Surrogate-model predictions

{"compound": "Fm-3m Rh(100) on C2/m Hf2Te(001)", "method": "ML-r2SCAN+rVV10", "work of separation [J/m²]": 3}
{"compound": "MgF2(101) deposited on trigonal SiO2(10-11)", "method": "ML-r2SCAN+rVV10", "work of separation [J/m²]": 1.8}
{"compound": "Be(0001) deposited on LuS(100)", "method": "ML-r2SCAN+rVV10", "work of separation [J/m²]": 2.14}
{"compound": "KMgF3(100) deposited on orthorhombic SrZrO3(001)", "method": "ML-r2SCAN+rVV10", "work of separation [J/m²]": 1.24}
{"compound": "Im-3m W(110) on Ia-3 La2O3(110)", "method": "ML-r2SCAN+rVV10", "remark": "this method failed a lab check: work of separation", "work of separation [J/m²]": 1.38}
{"compound": "Ta(110) deposited on trigonal Si3N4(10-10)", "method": "ML-r2SCAN+rVV10", "remark": "this method failed a lab check: work of separation", "work of separation [J/m²]": 3.99}
{"compound": "Fe3C(110) deposited on CoSn2(110)", "method": "ML-r2SCAN+rVV10", "work of separation [J/m²]": 2.85}
{"compound": "Ta(100) deposited on ZrNi3(10-11)", "method": "ML-r2SCAN+rVV10", "work of separation [J/m²]": 5.46}
{"compound": "VN(100) deposited on Nb2Se9(001)", "method": "ML-r2SCAN+rVV10", "remark": "this method failed a lab check: work of separation", "work of separation [J/m²]": 0.77}
{"compound": "NbP(101) deposited on InGaO3(10-10)", "method": "ML-r2SCAN+rVV10", "remark": "this method failed a lab check: work of separation", "work of separation [J/m²]": 1.76}
{"compound": "Zr3Te(100) deposited on Mo2B(001)", "method": "ML-r2SCAN+rVV10", "work of separation [J/m²]": 3.51}
{"compound": "Mo2N(001) deposited on RuIn3(001)", "method": "ML-r2SCAN+rVV10", "remark": "this method failed a lab check: work of separation", "work of separation [J/m²]": 2.21}
{"compound": "Li(100) deposited on HfIr3(100)", "method": "ML-r2SCAN+rVV10", "work of separation [J/m²]": 3.57}
{"compound": "PdCoO2(0001) deposited on NbSi2(0001)", "method": "ML-r2SCAN+rVV10", "work of separation [J/m²]": 5.59}
{"compound": "Pd(001) on a HfGeO4(112) (scheelite type) substrate", "method": "ML-r2SCAN+rVV10", "remark": "this method failed a lab check: a work of adhesion's change between two substrates", "work of separation [J/m²]": 1.66}
{"compound": "WSi2(101) deposited on In(101)", "method": "ML-r2SCAN+rVV10", "work of separation [J/m²]": 1.64}